Learned estimates of DFT results for known or invented materials (not simulated directly):

Compound  Space group  Functional  Coefficient α of the SOC-induced valence-band spin splitting [eV Å]
C19H11Br2VO  P-1  ML-r2SCAN+SOC  0.000
monoclinic Ca2LuS3Br  No. 7  ML-r2SCAN+SOC  0.081
Rb2In2P2S6  C2/m  ML-r2SCAN+SOC  0.000
monoclinic Mg3Te2Se  No. 9  ML-r2SCAN+SOC  0.084
monoclinic Ac2BiTeH3Se2  No. 4  ML-r2SCAN+SOC  0.478
cubic Bi2PbO4  No. 227  ML-r2SCAN+SOC  0.000
monoclinic Ca3LaGaSb4  No. 9  ML-r2SCAN+SOC  0.380
orthorhombic Sr4Te3S  No. 65  ML-r2SCAN+SOC  0.000
C5H6Cl2AgN  P-1  ML-r2SCAN+SOC  0.000
trigonal Li2SrCaAs2  No. 164  ML-r2SCAN+SOC  0.000
PtAg2F6  P21/c  ML-r2SCAN+SOC  0.000
NaAlSbF  P-3m1  ML-r2SCAN+SOC  0.000
monoclinic GaH2P3O10·2H2O  No. 13  ML-r2SCAN+SOC  0.000
tetragonal Mg2SnSiAs4  No. 82  ML-r2SCAN+SOC  0.113
orthorhombic BaNa2Li2Np2CdO10  No. 71  ML-r2SCAN+SOC  0.000
NaCa2LaTe4  C2/m  ML-r2SCAN+SOC  0.000
hexagonal Ba4Te3S  No. 189  ML-r2SCAN+SOC  0.028
tetragonal Ag4I2BrCl  No. 121  ML-r2SCAN+SOC  0.109
Ca26ZnF54  Fm-3m  ML-r2SCAN+SOC  0.000
K2PtU3O12  R-3m  ML-r2SCAN+SOC  0.000
tetragonal Ca2OSe  No. 129  ML-r2SCAN+SOC  0.000
orthorhombic RaMgCaO3  No. 63  ML-r2SCAN+SOC  0.000
triclinic C10H14P8O2  No. 2  ML-r2SCAN+SOC  0.000
Nb5Si14BH16O3F4  P-1  ML-r2SCAN+SOC  0.000
orthorhombic CsRbSbF5  No. 63  ML-r2SCAN+SOC  0.000
tetragonal BaMoO4  No. 99  ML-r2SCAN+SOC  0.065
monoclinic Cd(NH3)2I2  No. 12  ML-r2SCAN+SOC  0.000
SWO6  P21/c  ML-r2SCAN+SOC  0.000
triclinic C22H26InN8O6  No. 2  ML-r2SCAN+SOC  0.000
orthorhombic Sr3Si4As6  No. 18  ML-r2SCAN+SOC  0.138
triclinic Fr2AlAg4SbP2  No. 1  ML-r2SCAN+SOC  0.206
tetragonal CsHgAsS3  No. 108  ML-r2SCAN+SOC  0.087